Q: What does ML-r2SCAN+rVV10 give for Si<sub>17.1</sub>Sn<sub>8.6</sub>In<sub>5.5</sub>Ti<sub>3.1</sub>O<sub>65.8</sub> glass (remark: a learned potential made the glass)?
A: The density is 4.09 g/cm³.

Q: What does ML-r2SCAN+rVV10 give for As<sub>4</sub>B<sub>6</sub>S<sub>12</sub>Sr<sub>3</sub> [R3]?
A: The predicted band gap is 2.08 eV.

Q: What does ML-r2SCAN+rVV10 with HSE06 band edges give for Ir(001) on Si2N2O(110) (sinoite structure)?
A: The electron barrier is 4.44 eV.

Q: What does ML-r2SCAN+U give for Na2SiOS2 [Cmc21]?
A: The predicted band gap is 3.92 eV.

Task: estimate the ML-r²SCAN result for IrAsSe [Pca21].
Answer: static dielectric constant 19.0

Q: What does ML-r2SCAN+rVV10 with HSE06 band edges give for RbIO<sub>3</sub>(11-20) with a ZrGe<sub>2</sub>(010) overlayer (remark: this method failed a lab check)?
A: The electron barrier is 1.08 eV.

Q: What does ML-r²SCAN give for Sr3Ca12MgAu4O3 [C222]?
A: The predicted band gap is 0.00 eV.

Q: What does ML-r²SCAN give for SiO<sub>2</sub>/HfO<sub>2</sub> (amorphous, oxide dipole layer with Ca/Mo = 75/25) (remark: a learned potential made the glass; this method failed a lab check; the HfO2 is largely crystalline)?
A: The threshold shift is -0.673 V.